Properties predicted by machine learning for real and hypothetical materials

ML-r²SCAN run on amorphous As45Se31Te24 (remark: a learned potential made the glass) finished: static dielectric constant = 16.3